Machine-learning estimates for known or invented materials (not calculations).

With ML-r2SCAN+rVV10, we obtain for orthorhombic Sc$_{2}$Te$_{3}$ (001) on top of tetragonal CuAlSe$_{2}$ (110) (remark: this method failed a lab check) an interfacial work of separation of 0.69 J m-2.

With ML-r2SCAN+rVV10, we obtain for tetragonal InGaSb$_{2}$ (100) [zincblende (110)] on top of TiO$_{2}$ (110) (P4$_{2}$/mnm) (remark: this method failed a lab check) an interfacial work of separation of 0.50 J m-2.

Calculations on Fm-3m Al(111) on P42/nmc ZrO2(001) with ML-r2SCAN+rVV10 (remark: this method failed a lab check) yield an interfacial work of separation of 1.21 J m-2.

With ML-r2SCAN+rVV10, we obtain for C2 Ni5Ge3(001) on I-42m Cu2HgSiTe4(001) (remark: this method failed a lab check) an interfacial work of separation of 1.57 J m-2.